Machine-learning estimates, not calculations

zinc-blende GaAs, C_Ga-S_As pair by estimated HSE06 -> energy released by the reaction C_Ga(-1) + S_As(+1) → C_Ga–S_As(0) 1.11 eV
α-quartz SiO2, yttrium replacing a silicon atom beside nitrogen on the oxygen site by surrogate HSE06 -> binding energy (positive if they attract) (N_O(-1) + Y_Si(-1) → N_O–Y_Si(-2)) -1.51 eV
monoclinic Ga2O3, first-neighbour pair formed by one F atom in place of a host O atom and an interstitial Cl atom by estimated HSE06 -> binding energy when E_F lies at mid-gap -0.19 eV
wurtzite GaN, Na on Ga's site next to O on N's site by ML-predicted HSE06 -> Fermi-level-dependent binding energy at the conduction band's bottom 1.84 eV
cubic Sc2O3 (Ia-3), C on O's site next to Si on O's site by ML-HSE06 -> fixed-charge binding energy for C_O(-2) + Si_O(-2) → C_O–Si_O(-4) -0.63 eV
wurtzite AlN, Ga_N substitution next to a Zn_Al substitution by ML-estimated HSE06 -> binding energy for Ga_N(+4) + Zn_Al(0) → Ga_N–Zn_Al(+4) 2.83 eV
4H-SiC, nearest-neighbor pair of In in place of one C atom and a B_Si substitution by estimated HSE06 -> neutral complex dissociation energy 2.98 eV
silicon, complex of a fluorine interstitial and a vanadium interstitial by ML-predicted HSE -> pairing energy (> 0 is attractive) for neutral pair from neutral constituents 1.82 eV
monoclinic HfO2 (P21/c), extra, interstitial fluorine atom beside a Te_O substitution by surrogate HSE06 -> binding energy (positive if they attract) (between neutral defects) 1.84 eV
InGaZnO4 (P2/m), O_i defect in the first coordination shell of the Ca-on-Ga substitution, an ordered alloy by surrogate HSE06 -> binding energy (positive if they attract) (Fermi level at the valence band's top) 0.84 eV
zinc-blende InP (F-43m), nearest-neighbour pair of As on the In sublattice and the Ni_i defect by surrogate HSE06 -> binding energy of the neutral pair 0.56 eV
CaF2 (Fm-3m), substitutional Ga on the F sublattice next to Na replacing a Ca atom by surrogate HSE06 -> energy lowering upon pairing, Ga_F(+4) + Na_Ca(-1) → Ga_F–Na_Ca(+3) 2.69 eV
germanium, Cl on Ge's site next to interstitial Co by surrogate HSE06 -> binding energy (attraction positive) for Cl_Ge(0) + Co_i(+1) → Cl_Ge–Co_i(+1) 0.82 eV
bixbyite In2O3, Ge on In's site next to Y on In's site by estimated HSE06 -> binding energy (positive if they attract) (Ge_In(+1) + Y_In(0) → Ge_In–Y_In(+1)) 0.08 eV
wurtzite ZnO, beryllium atom at an interstitial site next to an extra, interstitial hydrogen atom by surrogate HSE06 -> binding energy of the pair in charge state +1 -0.27 eV
θ-Al2O3, W_Al-Li_i pair by estimated HSE06 -> energy gain upon W_Al(-2) + Li_i(+1) → W_Al–Li_i(-1) 1.96 eV
Hf0.5Zr0.5O2 in hafnia's polar orthorhombic form, with Hf and Zr in alternate (001) planes, Sr replacing a Zr atom beside Li replacing a Hf atom by ML-estimated HSE06 -> fixed-charge binding energy (q = -1) 1.73 eV
CuAu-I ordered InGaAs2 (P-4m2), nearest-neighbor pair of a N interstitial and Al in place of one Ga atom, an ordered alloy by ML-predicted HSE06 -> binding energy (positive if they attract) (Al_Ga(0) + N_i(+1) → Al_Ga–N_i(+1)) 0.34 eV
bulk 2H-MoS2, zinc at a molybdenum site beside an yttrium atom occupying a molybdenum site by ML-estimated HSE06 -> Fermi-level-dependent binding energy at the conduction band's bottom -1.36 eV
rock-salt MgO, nearest-neighbor pair of interstitial Na and substitutional Nb on the Mg sublattice by ML-HSE06 -> binding energy associated with Nb_Mg(0) + Na_i(+1) + e⁻ → Nb_Mg–Na_i(0) 0.58 eV
h-BN (P63/mmc), interstitial Cu next to interstitial vanadium (V, which isn't a vacancy) by ML-predicted HSE06 hybrid DFT -> binding energy (positive if they attract) (Fermi level at the conduction band's bottom) 1.15 eV
diamond (C), one Cu atom in an interstitial position adjacent to substitutional Ge on the C site by ML-estimated HSE06 -> binding energy for E_F pinned at mid-gap -0.01 eV
rhombohedral LaAlO3, complex of substitutional arsenic on the lanthanum sublattice and potassium on the lanthanum site by surrogate HSE06 -> Fermi-level-dependent binding energy at mid-gap 0.36 eV
zinc-blende GaP, nearest-neighbour configuration of the Mo-on-Ga substitution and a single N interstitial by surrogate HSE06 -> charge-conserving binding energy for Mo_Ga(-1) + N_i(-1) → Mo_Ga–N_i(-2) 0.26 eV